These calculated values have been blurred a little, so none is exact

bixbyite indium sesquioxide, complex formed by Ge on the In site and a F interstitial
functional: approximate hybrid DFT (HSE06)
remark: Ge_In–F_i can rearrange into a lower defect
transition level above valence band (+1/0): 0.84 eV

α-quartz silicon(IV) oxide, complex formed by Mg on the Si site and an O vacancy
functional: approximate hybrid DFT (HSE06)
binding energy (positive if they attract) (Fermi level at mid-gap): 2.84 eV

diamond cubic Si (space group Fd-3m), C on Si's site next to interstitial H
functional: approximate hybrid DFT (HSE06)
binding energy (positive if they attract) (C_Si(0) + H_i(-1) → C_Si–H_i(-1)): 0.97 eV

ZnO (zinc monoxide), complex formed by Ag on the Zn site and N on the O site
functional: approximate hybrid DFT (HSE06)
binding energy (positive if they attract) (Ag_Zn(0) + N_O(0) → Ag_Zn–N_O(0)): 1.28 eV

monoclinic zirconium oxide, complex formed by a Zr vacancy and a H interstitial
functional: approximate hybrid DFT (HSE06)
remark: the host may rearrange around v_Zr–H_i(0); the host may rearrange around v_Zr(0); v_Zr can rearrange into a lower defect
binding energy (positive if they attract) (between neutral defects): 4.41 eV

zinc-blende carborundum, complex formed by a C-on-Si antisite and O on the C site
functional: approximate hybrid DFT (HSE06)
transition level above valence band (+2/+1): 1.4 eV

β-trisilicon tetranitride (space group P6_3/m), N-vacancy-assisted migration of N-site S, q=+2
functional: approximate hybrid DFT (HSE06)
migration barrier (in all three dimensions): 4.92 eV

baddeleyite-type hafnium dioxide, complex formed by Mg on the Hf site and Sn on the Hf site
functional: approximate hybrid DFT (HSE06)
binding energy (positive if they attract) (between neutral defects): 0.01 eV

zircon-type hafnium(IV) silicate (space group I4_1/amd), Ta_i diffusion, q=+5
functional: approximate DFT (r2SCAN)
migration barrier (along [0 0 1]): 1.18 eV